Sr0.5Pb0.5TiO3/KTa0.5Nb0.5O3 on KTaO3(001) by an ML model of a dielectric-dependent hybrid+SOC (remark: this method failed a lab check) => CBM of KTa$_{0.5}$Nb$_{0.5}$O$_{3}$ relative to Sr$_{0.5}$Pb$_{0.5}$TiO$_{3}$ -0.32 eV
BaZr$_{0.25}$Ti$_{0.75}$O$_{3}$/BaSnO$_{3}$, coherently strained to (001)-oriented BaZr$_{0.5}$Sn$_{0.5}$O$_{3}$ by an ML model of a dielectric-dependent hybrid+SOC (remark: this method failed a lab check) => CBM of BaSnO$_{3}$ relative to BaZr$_{0.25}$Ti$_{0.75}$O$_{3}$ -0.84 eV
β-Al1.5Ga0.5O3/β-Ga2O3 on β-Al0.25Ga1.75O3(001) by an ML model of a dielectric-dependent hybrid+SOC (remark: this method failed a lab check) => CBM of β-Ga$_{2}$O$_{3}$ relative to β-Al$_{1.5}$Ga$_{0.5}$O$_{3}$ -1.31 eV
β-Al$_{1.5}$In$_{0.25}$Ga$_{0.25}$O$_{3}$/β-Al$_{0.75}$Ga$_{1.25}$O$_{3}$, coherently strained to (010)-oriented β-Al$_{0.5}$Ga$_{1.5}$O$_{3}$ by an ML model of a dielectric-dependent hybrid+SOC (remark: this method failed a lab check) => CBM of β-Al$_{0.75}$Ga$_{1.25}$O$_{3}$ relative to β-Al$_{1.5}$In$_{0.25}$Ga$_{0.25}$O$_{3}$ -0.17 eV